Properties predicted by machine learning for known or invented materials:

ML-r²SCAN+rVV10 gives amorphous Ga70Nb16Si14 oxide (remark: a learned potential made the glass) a density of 4.5 g/cm³.
ML-DFT (r2SCAN) gives amorphous Fe66Hf21W13 (remark: a learned potential made the glass) a density of 11.5 g/cm³.
ML-r²SCAN+rVV10 gives amorphous indium-lanthanum-tellurium-sulfur (61 at.% In, 3 at.% La, 21 at.% Te and 15 at.% S) (remark: a learned potential made the glass) a density of 5.9 g/cm³.
ML-r²SCAN+rVV10 gives amorphous Ge37Hf16Se47 (remark: a learned potential made the glass) a density of 6.0 g/cm³.
ML-r²SCAN+rVV10 gives amorphous tin-germanium-antimony-selenium (23 at.% Sn, 3 at.% Ge, 2 at.% Sb and 72 at.% Se) (remark: a learned potential made the glass) a density of 4.8 g/cm³.
ML-r²SCAN+rVV10 gives amorphous germanium-antimony-tellurium-sulfur (14 at.% Ge, 13 at.% Sb, 19 at.% Te and 54 at.% S) (remark: a learned potential made the glass) a density of 3.8 g/cm³.
ML-DFT (r2SCAN) gives nickel-hafnium-tantalum-boron glass (64 at.% Ni, 8 at.% Hf, 6 at.% Ta and 22 at.% B) (remark: a learned potential made the glass) a density of 10.1 g/cm³.
ML-r²SCAN+rVV10 predicts that amorphous Ge29P23Te48 (remark: a learned potential made the glass) has a density of 5.0 g/cm³.
ML-DFT (r2SCAN) predicts that iron-tungsten-niobium-phosphorus glass (43 at.% Fe, 30 at.% W, 20 at.% Nb and 7 at.% P) (remark: a learned potential made the glass) has a density of 11.7 g/cm³.
ML-r²SCAN+rVV10 predicts that amorphous Zn₂₀.₇Ge₉W₇.₉O₆₂.₄ (remark: a learned potential made the glass) has a density of 5.6 g/cm³.
ML-r²SCAN+rVV10 gives amorphous Bi₁₂La₁₀.₁Ba₈.₉Nb₇.₇O₆₁.₃ (remark: a learned potential made the glass) a density of 6.3 g/cm³.
ML-r²SCAN+rVV10 predicts that amorphous Sn₁₇.₃Si₇.₈Zr₅.₁Ga₃.₇O₆₆ (remark: a learned potential made the glass) has a density of 5.3 g/cm³.
ML-r²SCAN+rVV10 gives amorphous Si₂₁.₆Zr₆.₉B₅.₈O₆₅.₇ (remark: a learned potential made the glass) a density of 2.7 g/cm³.
ML-r²SCAN+rVV10 gives amorphous B₂₀.₆Hf₁₉.₈O₃₈.₂N₂₁.₅ (remark: a learned potential made the glass) a density of 6.6 g/cm³.
ML-r²SCAN+rVV10 predicts that amorphous Ga28Ag51Te21 (remark: a learned potential made the glass) has a density of 7.6 g/cm³.
ML-r²SCAN+rVV10 predicts that amorphous Ti53Sb41Ge6 oxide (remark: a learned potential made the glass) has a density of 4.7 g/cm³.
ML-r²SCAN+rVV10 predicts that amorphous strontium-selenium (23 at.% Sr and 77 at.% Se) (remark: a learned potential made the glass) has a density of 4.6 g/cm³.
ML-DFT (r2SCAN) gives titanium-calcium-molybdenum-tungsten glass (66 at.% Ti, 20 at.% Ca, 8 at.% Mo and 6 at.% W) (remark: a learned potential made the glass) a density of 4.5 g/cm³.
ML-r²SCAN+rVV10 predicts that amorphous Al₁₈.₃Hf₁₄.₆Si₆.₂Ga₂.₅O₂₉.₂N₂₉.₂ (remark: a learned potential made the glass) has a density of 6.1 g/cm³.
ML-r²SCAN+rVV10 gives amorphous (Sn₀.₆₅Si₀.₂Te₀.₁₅)O₂ (remark: a learned potential made the glass) a density of 5.5 g/cm³.
ML-r²SCAN+rVV10 gives a-Zr0.68W0.17Ga0.15O2.1 (remark: a learned potential made the glass) a density of 5.7 g/cm³.
ML-r²SCAN+rVV10 gives amorphous germanium-arsenic-antimony-selenium (49 at.% Ge, 16 at.% As, 24 at.% Sb and 11 at.% Se) (remark: a learned potential made the glass) a density of 5.4 g/cm³.
ML-r²SCAN+rVV10 gives amorphous germanium-selenium (4 at.% Ge and 96 at.% Se) (remark: a learned potential made the glass) a density of 4.2 g/cm³.
ML-r²SCAN+rVV10 predicts that amorphous Hf₁₅.₃Ta₁₁.₆P₂.₅Al₁.₉O₆₈.₇ (remark: a learned potential made the glass) has a density of 7.8 g/cm³.
ML-r²SCAN+rVV10 gives amorphous W₁₂.₃Nb₇.₃Hf₄.₈Si₃.₆O₇₂ (remark: a learned potential made the glass) a density of 5.0 g/cm³.
ML-DFT (r2SCAN) gives amorphous titanium-boron (8 at.% Ti and 92 at.% B) (remark: a learned potential made the glass) a density of 4.6 g/cm³.
ML-r²SCAN+rVV10 predicts that amorphous Ge15Se36Te49 (remark: a learned potential made the glass) has a density of 5.0 g/cm³.
ML-r²SCAN+rVV10 gives amorphous germanium-silicon-tellurium-selenium (23 at.% Ge, 23 at.% Si, 14 at.% Te and 40 at.% Se) (remark: a learned potential made the glass) a density of 4.1 g/cm³.
ML-DFT (r2SCAN) predicts that titanium-iron-chromium-silicon glass (43 at.% Ti, 26 at.% Fe, 14 at.% Cr and 17 at.% Si) (remark: a learned potential made the glass) has a density of 5.5 g/cm³.
ML-r²SCAN+rVV10 gives amorphous W-doped La₂O₃ (23 cation % W) (remark: a learned potential made the glass) a density of 6.5 g/cm³.
ML-r²SCAN+rVV10 predicts that amorphous Mg₂₂.₁Ta₁₆O₆₂ (remark: a learned potential made the glass) has a density of 6.1 g/cm³.
ML-r²SCAN+rVV10 predicts that amorphous Si67Ta15Y13B5 oxide (remark: a learned potential made the glass) has a density of 3.5 g/cm³.